ML estimates for possibly hypothetical materials (not simulated directly).

## HgCdTe2(001) [zincblende (100)] contacted by Ti2AlN(0001)
ML-r²SCAN+rVV10 with HSE06 band edges results
remark: this method failed a lab check
electron barrier: -0.36 eV

## Fm-3m TiC(100) on Pm-3m BaZrO3(110)
ML-r²SCAN+rVV10 with HSE06 band edges results
remark: this method failed a lab check
electron barrier: 1.19 eV

## c-BN(111)A contacted by Pt2B(0001), lattice match 3
ML-r²SCAN+rVV10 with HSE06 band edges results
remark: this method failed a lab check
electron barrier: 3.54 eV

## KErTe2(10-14) contacted by TaMoN(001)
ML-r²SCAN+rVV10 with HSE06 band edges results
remark: this method failed a lab check; 4f levels left out
electron barrier: 0.31 eV

## Pm-3m TaIr3(110) on Pnnm RuAs2(101), fit 2
ML-r²SCAN+rVV10 with HSE06 band edges results
remark: this method failed a lab check
electron barrier: 0.44 eV

## P-3m1 Ni2In3(01-11) on P63mc CdS(10-10)
ML-r²SCAN+rVV10 with HSE06 band edges results
remark: this method failed a lab check
electron barrier: 0.41 eV

## SrTiO3(110) contacted by TiSi2(001) (Fddd)
ML-r²SCAN+rVV10 with HSE06 band edges results
remark: this method failed a lab check
electron barrier: 0.14 eV

## Ag2GeS3(100) contacted by TaN(11-20) (P-6m2)
ML-r²SCAN+rVV10 with HSE06 band edges results
remark: this method failed a lab check
electron barrier: 0.65 eV

## Im-3m Mo(110) on P-3m1 Hf2N2S(0001)
ML-r²SCAN+rVV10 with HSE06 band edges results
remark: this method failed a lab check
electron barrier: -0.03 eV

## Bi2MoO6(110) contacted by cubic TaN(100)
ML-r²SCAN+rVV10 with HSE06 band edges results
remark: this method failed a lab check
electron barrier: 0.09 eV

## ZnAl2O4(100) contacted by HgIn(11-20), lattice match 3
ML-r²SCAN+rVV10 with HSE06 band edges results
remark: this method failed a lab check
electron barrier: 2.13 eV

## AlAs(110) contacted by Au(111), lattice match 3
ML-r²SCAN+rVV10 with HSE06 band edges results
remark: this method failed a lab check
electron barrier: 1.00 eV

## CaTe(100) contacted by hexagonal C(0001)
ML-r²SCAN+rVV10 with HSE06 band edges results
remark: this method failed a lab check
electron barrier: 1.74 eV

## ScTaO4(110) contacted by NiSi2(110)
ML-r²SCAN+rVV10 with HSE06 band edges results
remark: this method failed a lab check
electron barrier: 1.58 eV

## TlInS2(10-10) contacted by FeNi3(110)
ML-r²SCAN+rVV10 with HSE06 band edges results
remark: this method failed a lab check
electron barrier: 0.09 eV

## InSe(0001) (P63/mmc) contacted by Nb3B2(100)
ML-r²SCAN+rVV10 with HSE06 band edges results
remark: this method failed a lab check
electron barrier: 0.66 eV

## Fm-3m NbN(100) on R-3m CuCrO2(1-102)
ML-r²SCAN+rVV10 with HSE06 band edges results
remark: this method failed a lab check
electron barrier: 1.38 eV

## P63/mmc Ti3Al(10-10) on Pnma SrZrO3(001)
ML-r²SCAN+rVV10 with HSE06 band edges results
remark: this method failed a lab check
electron barrier: 0.74 eV

## In4Sn3O12(001) contacted by Co2Si(001)
ML-r²SCAN+rVV10 with HSE06 band edges results
remark: this method failed a lab check
electron barrier: -0.43 eV

## GaP(110) contacted by Pd(111)
ML-r²SCAN+rVV10 with HSE06 band edges results
remark: this method failed a lab check
electron barrier: 1.23 eV

## P63/mmc Ti3SiC2(0001) on P42/mnm Bi2MgO6(100)
ML-r²SCAN+rVV10 with HSE06 band edges results
remark: this method failed a lab check
electron barrier: -0.92 eV

## Im-3m Fe(110) on P63/mmc YSF(10-10), fit 2
ML-r²SCAN+rVV10 with HSE06 band edges results
remark: this method failed a lab check
electron barrier: 0.82 eV

## P4/mmm FePt(101) on P212121 BaSiO3(001)
ML-r²SCAN+rVV10 with HSE06 band edges results
remark: this method failed a lab check
electron barrier: 2.05 eV

## BiNbO4(110) contacted by Sb2Te(0001)
ML-r²SCAN+rVV10 with HSE06 band edges results
remark: this method failed a lab check
electron barrier: 1.01 eV